Formula & Symmetry & System & Theory & Remark & Transition level ε(0/-1) measured from the VBM [eV] \\
\hline
La₃CuSiBS₉ & #121 & copper-on-silicon antisite defect (CuSi) & ML-HSE & further charges may be stable & 0.43 \\